# Estimates from a network trained on simulations for possibly hypothetical materials

With ML-r2SCAN+rVV10, we obtain for PtSe₂ monolayer in contact with NbS₂ a work per unit area to rigidly separate the interface of 0.3 J/m².

With ML-r2SCAN meta-GGA, we obtain for tetragonal YbIF in P4/nmm a G-modulus of 19 GPa.

Calculations on the In_Zn + Zn_In antisite pair in tetragonal NiRh₄ZnIn₂ in P4/mmm (charge: 0) with ML-r2SCAN meta-GGA yield a total energy change on exchanging the positions of two nearby atoms of 0.1 eV.

Calculations on orthorhombic Mg₃InGa₄ in Pmma with ML-r2SCAN meta-GGA yield a predicted energy gap of 0.0 eV.

Calculations on the (001) surface plane of monoclinic ZrF₄ in P2₁/c (from the bulk band edges) with ML-r2SCAN meta-GGA yield an IP of 11.3 eV.

Calculations on a-Si–Te (40 at.% Si and 60 at.% Te) with ML-HSE06 hybrid DFT (remark: a learned potential made the glass) yield a predicted gap without tail states of 1.8 eV.

With an ML model of a learned potential, we obtain for amorphous Ge34S66 a mass density (ρ) of 2.5 g/cc.

Calculations on tetragonal Ni₄Pd₃Cu in P4/mmm with ML-r2SCAN meta-GGA yield a formation energy per atom of 0.0 eV/atom.

With ML-r2SCAN meta-GGA, we obtain for monoclinic AgAl(SO₄)₂ in C2/m an electron effective mass m* of 0.6 m_e.

Calculations on the (010) surface plane of orthorhombic RaAl₄S₇ in Pmn2₁ (from the bulk band edges) with ML-r2SCAN meta-GGA yield an IP of 6.4 eV.

With ML-r2SCAN meta-GGA, we obtain for Ba7SrHo4V4O24 in P2 a static k value of 50.

With ML-HSE06 hybrid DFT, we obtain for the (101) surface plane of tetragonal SrZrN₂ in P4/nmm (from the bulk band edges) an IP of 3.3 eV.